Estimates, from a fitted model

For each compound: ML-estimated Debye temperature [K]; ML-estimated polycrystalline shear modulus [GPa]; ML-estimated heat of formation [eV/atom]; ML-estimated highest phonon frequency [cm^-1]; ML-estimated linear thermal expansion coefficient [10⁻⁶/K]
Bi4Se1.8S1.2 (R-3m) is 157 19.2 -0.26 210 16
S5InAs is 204 11.1 -0.32 440 16
SbTe₃ is 151 14.9 -0.08 170 17
Pb₀.₈Ba₀.₂Se is 175 24.4 -0.8 95 19
TmCr₄Al₈ is 505 76 -0.25 390 13
Ba₂Mn₂CaAs₂O₂ is 254 37.0 -1.8 400 15
SbS3O2F15 is 166 4.81 -1.8 1100 31
Yb₁₁P₄S₂₂ is 263 29.7 -1.7 470 13
BeP₂ is 675 66 -0.44 660 5.7
Ti₀.₈₇Nb₀.₁₃ is 318 38.2 -0.01 260 9
SnFe3Nb is 366 73 -0.12 300 11
SmIn₂As₂ (I4/mmm) is 234 33.6 -0.74 200 12
TlAlTe₂ is 153 14.8 -0.52 340 14
Hf5Ga2.6Sn0.4 is 275 67 -0.50 250 10
La₃Fe₄Sn₁₃ (Pm-3n) is 248 37.6 -0.35 210 16
Hf0.81Ta0.19 (P63/mmc) is 174 41.0 -0.04 160 6.5
In6S14Sn7 is 220 20.1 -0.58 290 14
DyAl₁₃ is 436 41.8 -0.16 340 17
Mn₂.₆₆B₂Mo₀.₀₃Rh₄.₉₇ is 359 87 -0.42 490 11
Ba0.1Sr2.9Be2O5 is 466 54 -3.1 890 11
YAgGe is 336 56 -0.70 210 14
BiPb₀.₀₁S₀.₅₆Se₀.₀₁Te₀.₁₇₂Sb₀.₂₅₈ (P-3m1) is 160 19.1 -0.22 220 16
As₂Pd₂Fe is 241 36.8 -0.33 260 14
Ni₀.₉₉Pt₀.₀₁ is 460 83 -0.01 290 13